Estimated by a model fitted to DFT

Task: estimate the surrogate HSE06 result for a Co atom at an interstitial site beside a vacancy on the Al site in wurtzite AlN (remark: shallow levels aren't counted).
Answer: thermodynamic charge transition level (+2/0) from the valence band 1.35 eV

Task: estimate the ML-estimated HSE06 result for the nearest-neighbour pair of interstitial Na and Cu at a site normally held by Hf in monoclinic HfO2 (remark: shallow levels aren't counted).
Answer: E(+1/0) − E_VBM 0.61 eV

Task: estimate the ML-predicted HSE06 result for a nearest-neighbor pair of a vacancy on the Se site and F on the Se site in 2H-WSe2 [P63/mmc] (remark: shallow levels aren't counted).
Answer: thermodynamic charge transition level (+1/0) from the valence band 0.63 eV

Q: What does estimated HSE06 give for a complex of the Bi_Si substitutional defect and a vacancy left by a missing C atom at nearest-neighbour separation in 3C-SiC [F-43m] (remark: shallow levels aren't counted)?
A: The thermodynamic charge transition level (+1/0) from the valence band is 1.85 eV.